Learned estimates of DFT results for real and hypothetical materials:

non-crystalline zirconium bismuth hafnium tellurium oxide (Bi/(Zr+Bi+Hf+Te) = 0.27, Hf/(Zr+Bi+Hf+Te) = 0.16, Te/(Zr+Bi+Hf+Te) = 0.13) by ML-r2SCAN+rVV10 (remark: a learned potential made the glass) → mean coordination of the cations 5.78
tetragonal Tl₂HgF₄ (space group I4/mmm) by ML-r2SCAN → zero point energy 24.6 meV/atom
orthorhombic SbMnSe₂Br (space group Pnma) by ML-r2SCAN+rVV10 shifted to the HSE06 gap → onset of direct absorption at 10 per μm 2.61 eV
Cu4Ga3 (space group I4/mmm) by ML-r2SCAN → width of hyperbolic range 0.000 eV